Estimates, from a fitted model

Table. ML-estimated shear modulus [GPa].
Zn0.86Fe0.14O | 43
Ho2Al9Si3 | 46
NdCr2ClO4 | 59
RbBr0.98Cl0.02 | 6.5
Mg3Al2Ge3O12 | 90
S0.04W0.96 | 140
Nb0.25Hf0.75Si0.967 | 110
Sr0.95Mg0.05TiO3 | 110